Estimated by a model fitted to DFT

rhombohedral YOF (space group R3̄m), interstitial Ta diffusion, q = +5 by estimated HSE06 => migration barrier 2.73 eV
wurtzite GaN (space group P63mc), Fe on Ga's site next to Re on Ga's site by ML-predicted HSE06 (remark: shallow levels aren't counted) => (+3/+2) CTL above the VBM 0.71 eV